Estimates, from a fitted model

# ML-estimated Vickers hardness [GPa]; ML-estimated thermal conductivity κ [W/mK]
YbSi$_{4}$: 6.7 17
MnCo$_{0.04}$Fe$_{1.96}$Ni: 2.43 41
CN$_{2}$Zr$_{3}$ (Fm-3m, #225): 20.0 62
MnPt$_{12}$: 1.44 38
Sc$_{2}$Pb$_{3}$O$_{6}$: 4.01 2.3
LuTl$_{9}$Te$_{6}$: 1.07 0.44
FeGePt: 4.51 5.0
Fe$_{2.66}$Si$_{1.5}$B$_{0.5}$Rh$_{5}$: 6.9 14
Mn$_{0.27}$Fe$_{0.73}$B: 15.5 22
Ti$_{0.82}$Mn$_{2.18}$: 8.1 10
ordered Hf$_{0.8}$Ti$_{0.2}$C: 28.9 32
SbH$_{4}$ClO$_{4}$: 0.74 2.2
PtCoPd: 2.05 62
Al9CuSi10: 6.8 31
Hf$_{1.18}$Ni$_{2}$Al$_{1.82}$: 9.6 22
Ti$_{0.89}$V$_{0.11}$C (Fm-3m, #225): 32.0 30
BaLaCuSe3: 2.11 1.1
Ti$_{5}$B$_{2}$Si: 16.1 21
Al$_{9}$Cu$_{0.95}$O$_{0.05}$Ni$_{10}$: 3.16 63
CuPtO$_{3}$: 7.1 10
AgLi2N: 2.61 10
NbPb$_{2}$: 1.78 4.9
Zn$_{13}$N$_{2}$: 3.57 18
Ag$_{2}$Ge$_{2}$Te (I4/mmm, #139): 1.87 15
Ta$_{0.86}$Re$_{0.14}$: 4.36 32
Zr$_{2}$MoIr$_{2}$Pd$_{4}$: 5.7 22
Mn$_{2}$Si: 11.1 9
Pt$_{4.9}$Rh$_{1.1}$: 0.79 53
YAs$_{0.4}$P$_{0.6}$O$_{4}$: 7.3 8
EuNi$_{12}$Si$_{6}$: 8.7 12
Ba$_{2}$Sn: 1.04 0.70
Ag$_{0.07}$Ce$_{0.93}$C: 8.5 5.3